| Formula | Space group | Functional | Estimated lowest direct bandgap [eV] |
|---|---|---|---|
| Ca₂BaS₃ (calcium barium sulfide) | P3̄m1 | ML-hybrid DFT (HSE06) | 3.58 |